Estimated by a model fitted to DFT

{"formula": "film of cubic MgPd(111) on cubic LaTe(100)", "xc": "surrogate r2SCAN+rVV10", "work of separation [J/m²]": 1.73}
{"formula": "film of hexagonal C(0001) on orthorhombic BaAg2(112)", "xc": "surrogate r2SCAN+rVV10", "work of separation [J/m²]": 0.53}
{"formula": "film of tetragonal Ba2ZrO4(110) on orthorhombic SrZnO2(001)", "xc": "surrogate r2SCAN+rVV10", "work of separation [J/m²]": 1.43}
{"formula": "film of orthorhombic FeAl6(100) on cubic NiMnSb(100)", "xc": "surrogate r2SCAN+rVV10", "work of separation [J/m²]": 3.02}